Within ML-r²SCAN, quasi-harmonic to first order, SrPd3O6 in Pc is found to have a mean linear thermal expansion coefficient at 300 K from r2SCAN of 6.8 ppm/K.
Gd2YNi7 in #166 was studied in ML-r²SCAN, quasi-harmonic to first order, where its mean linear thermal expansion coefficient at 300 K from r2SCAN equals 11.6 ppm/K.
Within ML-r²SCAN+rVV10, In3SbTe6 in #166 is found to have an average linear thermal expansivity at T = 300 K of 15.8 ppm/K.
BaRaZnTe3 in #62 was studied in ML-r²SCAN+rVV10, quasi-harmonic to first order, where its mean linear thermal expansion coefficient at 300 K from r2SCAN equals 16.9 ppm/K.
La2Al2Si3 in #12 was studied in ML-r²SCAN, quasi-harmonic to first order, where its mean linear thermal expansion coefficient at 300 K from r2SCAN equals 10.2 ppm/K.
Within ML-r²SCAN, quasi-harmonic to first order, Ti2W3N5 in #12 is found to have a mean linear thermal expansion coefficient at 300 K from r2SCAN of 6.3 ppm/K.
Within ML-r²SCAN, quasi-harmonic to first order, Cs4AgF5 in #59 is found to have a mean linear thermal expansion coefficient at 300 K from r2SCAN of 29.3 ppm/K.
Within ML-r²SCAN, quasi-harmonic to first order, copper(II) gallate in #148 is found to have a mean linear thermal expansion coefficient at 300 K from r2SCAN of 1.9 ppm/K.
Within ML-r²SCAN, quasi-harmonic to first order, Sr3ZrO5 in #26 is found to have a mean linear thermal expansion coefficient at 300 K from r2SCAN of 11.0 ppm/K.
Within ML-DFT (r2SCAN), HfTc3O8 in #148 is found to have an average linear thermal expansivity at T = 300 K of 3.9 ppm/K.
KSrSb in #216 was studied in ML-r²SCAN+rVV10, where its average linear thermal expansivity at T = 300 K equals 15.9 ppm/K.
Within ML-r²SCAN, quasi-harmonic to first order, Ba4TaMn7N9 in #139 is found to have a mean linear thermal expansion coefficient at 300 K from r2SCAN of 10.5 ppm/K.